Neural-network predictions (not calculations):

Calculations on La3CuGe5 (P-62m) with ML-DFT-r2SCAN yield a bulk modulus of 75 GPa.